A fitted model's guesses for possibly hypothetical materials (not first-principles results).

ML-DFT (r2SCAN) run on Pd₂LiY₄ (No. 166) finished: Re εr at 633 nm wavelength = -5.0
ML-DFT (r2SCAN) run on Tc₄NbZr₃ (No. 115) finished: Re εr at 633 nm wavelength = 5.4
ML-DFT (r2SCAN) run on Mg2Ag5Zn2 (P-6m2) finished: Re εr at 633 nm wavelength = -17.0
ML-DFT (r2SCAN) run on PtAl₂Sb (No. 216) finished: Re εr at 633 nm wavelength = 7.2
ML-DFT (r2SCAN) run on Sc3Co2Cu24Ag3Pt10 (P4/mmm) finished: Re εr at 633 nm wavelength = -8.1
ML-DFT (r2SCAN) run on CrCo₂Fe (No. 123) finished: Re εr at 633 nm wavelength = 0.8
ML-DFT (r2SCAN) run on BiOs₁₂Sb₃ (No. 47) finished: Re εr at 633 nm wavelength = 9.9
ML-DFT (r2SCAN) run on Ga₃InNb₁₀C₂ (No. 55) finished: Re εr at 633 nm wavelength = 3.9
ML-DFT (r2SCAN) run on Pt₉Sc₂Sb (No. 123) finished: Re εr at 633 nm wavelength = 14.3
ML-DFT (r2SCAN) run on AgPtPd₂Sc₄ (No. 166) finished: Re εr at 633 nm wavelength = -4.8
ML-r2SCAN+rVV10 run on Bi₃Y₈AsTe₄ (No. 166) finished: Re εr at 633 nm wavelength = 7.1
ML-DFT (r2SCAN) run on Pd₅CaSrSi₂ (No. 123) finished: Re εr at 633 nm wavelength = -5.9
ML-DFT (r2SCAN) run on Ga₄TiCa₃ (No. 123) finished: Re εr at 633 nm wavelength = -4.1
ML-DFT (r2SCAN) run on HfTa2Si6 (P-31m) finished: Re εr at 633 nm wavelength = 12.8
ML-DFT (r2SCAN) run on Y4RhPt3 (Pm-3m) finished: Re εr at 633 nm wavelength = -5.6
ML-DFT (r2SCAN) run on Cu₄Mo₅P₄ (No. 87) finished: Re εr at 633 nm wavelength = 5.1
ML-DFT (r2SCAN) run on Zr8NbV7Mo8 (Imma) finished: Re εr at 633 nm wavelength = -0.3
ML-DFT (r2SCAN) run on TaP₁₂ (No. 139) finished: Re εr at 633 nm wavelength = 6.6
ML-DFT (r2SCAN) run on Os₃SnCoLa₈Sr (No. 111) finished: Re εr at 633 nm wavelength = 2.9
ML-DFT (r2SCAN) run on Cu₁₂YLa₃ (No. 123) finished: Re εr at 633 nm wavelength = -4.9
ML-DFT (r2SCAN) run on Hf2Sc3Co5Sn (Pm-3m) finished: Re εr at 633 nm wavelength = 12.6
ML-DFT (r2SCAN) run on HfZn5Si (P4/mmm) finished: Re εr at 633 nm wavelength = 0.6
ML-DFT (r2SCAN) run on ZnCu₂Ir₄ (No. 139) finished: Re εr at 633 nm wavelength = -8.0
ML-DFT (r2SCAN) run on Rh₂Ga₃ZnSr₂ (No. 186) finished: Re εr at 633 nm wavelength = -5.7
ML-DFT (r2SCAN) run on TiTa₆Hf (No. 38) finished: Re εr at 633 nm wavelength = -6.4
ML-DFT (r2SCAN) run on Fe₆AlTiTa₃Te₃ (No. 2) finished: Re εr at 633 nm wavelength = 13.4
ML-DFT (r2SCAN) run on LiLuSb₂ (No. 129) finished: Re εr at 633 nm wavelength = 4.8
ML-DFT (r2SCAN) run on ZnPtHf (No. 62) finished: Re εr at 633 nm wavelength = -1.1
ML-DFT (r2SCAN) run on Pt₅YSi₂ (No. 71) finished: Re εr at 633 nm wavelength = -0.8
ML-DFT (r2SCAN) run on Ta3V3MoIr (I4/mmm) finished: Re εr at 633 nm wavelength = -1.8
ML-DFT (r2SCAN) run on PtRh₆Mo₂ (No. 12) finished: Re εr at 633 nm wavelength = -16.0
ML-DFT (r2SCAN) run on Ga₂Al₂Ta (No. 12) finished: Re εr at 633 nm wavelength = 11.6